Surrogate-model predictions

## cubic ScPd3(111)/trigonal Co2AlSi2(01-11) interface
estimated r2SCAN+rVV10 results
ideal work of separation: 3.1 J/m²